Properties predicted by machine learning for materials that may not exist (not calculations):

With ML-r²SCAN+U, we obtain for PbZnCoF6 (P-31c) a largest sphere-integrated spin magnetisation of 2.68 μB.

With ML-DFT-r2SCAN, we obtain for PdCr5P (P4/mmm) a largest sphere-integrated spin magnetisation of 3.02 μB.

With ML-r²SCAN+U, we obtain for CaSrNi4V4O16 (I-4c2) a largest sphere-integrated spin magnetisation of 1.69 μB.

Calculations on Li3Si2Ni2Sb (R3m) with ML-DFT-r2SCAN yield a largest sphere-integrated spin magnetisation of 0.29 μB.

Calculations on MnAu8 (I4/mmm) with ML-DFT-r2SCAN yield a largest sphere-integrated spin magnetisation of 4.40 μB.

Calculations on Pt2RhRuSb2 (Ibam) with ML-DFT-r2SCAN yield a largest sphere-integrated spin magnetisation of 0.53 μB.

Calculations on Hf3Mn2Au4 (C2/m) with ML-DFT-r2SCAN yield a largest sphere-integrated spin magnetisation of 3.92 μB.

Calculations on TaCo6Ni5 (Cmmm) with ML-DFT-r2SCAN yield a largest sphere-integrated spin magnetisation of 1.93 μB.

With ML-DFT-r2SCAN, we obtain for Y6NiGa2 (P-62m) a largest sphere-integrated spin magnetisation of 0.38 μB.

Calculations on Nb2MnTa2 (Immm) with ML-DFT-r2SCAN yield a largest sphere-integrated spin magnetisation of 2.73 μB.

Calculations on NiBi8Se3O (I-42m) with ML-DFT-r2SCAN yield a largest sphere-integrated spin magnetisation of 0.74 μB.

Calculations on Zr2TaV2TcSb2 (R-3m) with ML-DFT-r2SCAN yield a largest sphere-integrated spin magnetisation of 1.54 μB.

With ML-r²SCAN+U, we obtain for GeMnO3 (C2/c) a largest sphere-integrated spin magnetisation of 4.21 μB.

With ML-DFT-r2SCAN, we obtain for Ca4Cr4Fe7Si9 (P42/mmc) a largest sphere-integrated spin magnetisation of 2.73 μB.

With ML-DFT-r2SCAN, we obtain for Zr2Co2Sn (Cmmm) a largest sphere-integrated spin magnetisation of 1.16 μB.

Calculations on Ir2Ni3Sn (C2/m) with ML-DFT-r2SCAN yield a largest sphere-integrated spin magnetisation of 0.58 μB.

With ML-DFT-r2SCAN, we obtain for Cr3AlCO (P-3m1) a largest sphere-integrated spin magnetisation of 2.43 μB.

With ML-r²SCAN+U, we obtain for Y2Tl2Ni2IO12 (P212121) a largest sphere-integrated spin magnetisation of 1.35 μB.

With ML-r²SCAN+U, we obtain for MnPtTiO6 (P42nm) a largest sphere-integrated spin magnetisation of 2.58 μB.

Calculations on TiCuPt11 (C2/m) with ML-DFT-r2SCAN yield a largest sphere-integrated spin magnetisation of 0.31 μB.

With ML-DFT-r2SCAN, we obtain for Mg2CoIrGa2 (Ibam) a largest sphere-integrated spin magnetisation of 0.95 μB.

Calculations on Sr6CrFe6B2C9 (C2/m) with ML-DFT-r2SCAN yield a largest sphere-integrated spin magnetisation of 2.19 μB.

Calculations on ZnFe2(SbO4)2(OH)2 (P21/c) with ML-r²SCAN+U yield a largest sphere-integrated spin magnetisation of 4.03 μB.

Calculations on LaFe5In3 (P-62m) with ML-DFT-r2SCAN yield a largest sphere-integrated spin magnetisation of 2.88 μB.